Estimates for ideal, clean interfaces

| Crystal | Theory | Ideal work of separation (W_sep) [J m-2] |
|---|---|---|
| LaCu₂(101̄1) [P6/mmm]/ThN(111) [Fm3̄m] stack | ML-estimated r2SCAN+rVV10 | 2.1 |
| Y₄C₅(010) [Pbam]/MgAu(110) [Pm3̄m] stack | ML-estimated r2SCAN+rVV10 | 1.8 |